ScNbO4 in Pnc2, (010) surface, from the bulk band edges by ML-hybrid DFT (HSE06) -> VBM depth below vacuum 9.00 eV
monoclinic MgHg3As16(10-2) surface in P21, from the bulk band edges by ML-DFT (r2SCAN) -> VBM depth below vacuum 4.99 eV
C14H10N6O4Zn in Cc, (111) surface, from the bulk band edges by ML-r2SCAN+rVV10 -> VBM depth below vacuum 6.50 eV
orthorhombic BaPtP2O7(100) surface in Pnma, from the bulk band edges by ML-DFT (r2SCAN) -> VBM depth below vacuum 5.49 eV
orthorhombic BaLaCuSe3(101) surface in Pnma, from the bulk band edges by ML-hybrid DFT (HSE06) -> VBM depth below vacuum 5.85 eV
monoclinic yttrium chromate(V) in P21/c, (011)-oriented surface, from the bulk band edges by ML-r2SCAN+U -> VBM depth below vacuum 5.98 eV
monoclinic Rb2TlGaSn4(11-1) surface in Cc, from the bulk band edges by ML-hybrid DFT (HSE06) -> VBM depth below vacuum 3.29 eV
trigonal NaThAgAs2(10-13) surface in P3m1, from the bulk band edges by ML-DFT (r2SCAN) -> VBM depth below vacuum 3.92 eV
monoclinic Sr4PdO6(201) surface in C2, from the bulk band edges by ML-hybrid DFT (HSE06) -> VBM depth below vacuum 4.65 eV
triclinic Ti3ZrO8(01-2) surface in P-1, from the bulk band edges by ML-DFT (r2SCAN) -> VBM depth below vacuum 7.44 eV
monoclinic potassium hexafluorohafnate(011) surface in Pm, from the bulk band edges by ML-DFT (r2SCAN) -> VBM depth below vacuum 8.29 eV
K2WO4 in Pnma, (102) surface, from the bulk band edges by ML-DFT (r2SCAN) -> VBM depth below vacuum 6.45 eV
rhombohedral ZrGaO3(10-14) surface in R-3c, from the bulk band edges by ML-r2SCAN+U -> VBM depth below vacuum 5.68 eV
orthorhombic Mg2GeP4(100) surface in Pnma, from the bulk band edges by ML-DFT (r2SCAN) -> VBM depth below vacuum 5.11 eV
hexagonal CsNiBr2Cl(0001) surface in P63/mmc, from the bulk band edges by ML-hybrid DFT (HSE06) -> VBM depth below vacuum 6.86 eV
monoclinic TlGaGeF6(001) surface in C2, from the bulk band edges by ML-DFT (r2SCAN) -> VBM depth below vacuum 6.61 eV
AgScS2 in P-3m1, (10-10) surface, from the bulk band edges by ML-DFT (r2SCAN) -> VBM depth below vacuum 6.07 eV
Pd(NO3)2 in P21/c, (001) surface, from the bulk band edges by ML-hybrid DFT (HSE06) -> VBM depth below vacuum 8.28 eV
BaCF6 in R-3m, (10-10) surface, from the bulk band edges by ML-DFT (r2SCAN) -> VBM depth below vacuum 9.11 eV
triclinic Li3CoO3(11-2) surface in P-1, from the bulk band edges by ML-hybrid DFT (HSE06) -> VBM depth below vacuum 5.69 eV
triclinic B3AlSe6(011) surface in P-1, from the bulk band edges by ML-hybrid DFT (HSE06) -> VBM depth below vacuum 6.31 eV
rhombohedral La3ScO6(21-34) surface in R-3, from the bulk band edges by ML-hybrid DFT (HSE06) -> VBM depth below vacuum 5.29 eV
monoclinic strontium hafnate(001) surface in P21/m, from the bulk band edges by ML-hybrid DFT (HSE06) -> VBM depth below vacuum 6.58 eV
rhombohedral ZnInNS(11-20) surface in R3m, from the bulk band edges by ML-DFT (r2SCAN) -> VBM depth below vacuum 5.52 eV